Estimated by a model fitted to DFT

Compound & Theory & Remark & Work of separation [J/m^2] \\
\hline
Cmcm CaTi₂O₄(010) covered by P6̄m2 MoC(101̄0) & ML-estimated r2SCAN+rVV10 & - & 2.68 \\
Fm3̄m GeTe(111) covered by P3̄1c Ti₆O(0001) & ML-estimated r2SCAN+rVV10 & this method failed a lab check: work of separation & 2.77 \\
P4₁2₁2 SiO₂(101) covered by R3m MoS₂(0001) & ML-estimated r2SCAN+rVV10 & - & 0.65 \\
Pnnm CaBr₂(100) covered by P3̄m1 SrMg₂Sb₂(101̄1) & ML-estimated r2SCAN+rVV10 & - & 0.33 \\
P6₄22 TaSi₂(101̄0) covered by Cmcm ZrSi₂(010) & ML-estimated r2SCAN+rVV10 & - & 3.37 \\
Cmcm ZrSi2(001) on Fm-3m TiC(100) & ML-estimated r2SCAN+rVV10 & - & 2.63 \\
Pnma SrIn₂O₄(100) covered by Pca2₁ HfO₂(210) & ML-estimated r2SCAN+rVV10 & - & 1.96 \\
I4/mmm MoSi2(001) on Fmmm Cs2P3(001) & ML-estimated r2SCAN+rVV10 & this method failed a lab check: work of separation & 0.38 \\
I4̄2m Cu₂CdSnS₄(001) covered by Cmcm ScGe(010) & ML-estimated r2SCAN+rVV10 & this method failed a lab check: work of separation & 1.53 \\
R3̄m SrCN₂(112̄0) covered by I4₁/amd Sn(110) & ML-estimated r2SCAN+rVV10 & this method failed a lab check: work of separation & 0.52 \\
F4̄3m SiC(111)B covered by R3̄m Ti₅Al₂C₃(0001) & ML-estimated r2SCAN+rVV10 & this method failed a lab check: work of separation & 6.2 \\
CuPd(110) coating on ScPO₄(100) & ML-estimated r2SCAN+rVV10 & this method failed a lab check: a work of adhesion's change between two substrates & 0.77 \\
I4/mmm Nd₂O₂Te(103) covered by F4̄3m CdS(110) & ML-estimated r2SCAN+rVV10 & - & 0.72 \\
P4₁32 Mo₃Al₂C(110) covered by Fm3̄m Al(111) & ML-estimated r2SCAN+rVV10 & - & 3.24 \\
La(111) coating on Pb-ended PbTiO₃(100) & ML-estimated r2SCAN+rVV10 & this method failed a lab check: a work of adhesion's change between two substrates & 1.42 \\
P4₂/mnm CrO₂(101) covered by Fm3̄m Ag(111) & ML-estimated r2SCAN+rVV10 & - & 1.45 \\